Surrogate-model predictions

| crystal | case | functional | binding energy for Ta_Hf(+1) + Cu_i(+1) → Ta_Hf–Cu_i(+2) [eV] |
|---|---|---|---|
| m-HfO2 | nearest-neighbor pair of a Cu_i interstitial and substitutional tantalum on the hafnium sublattice | surrogate HSE06 | -0.05 |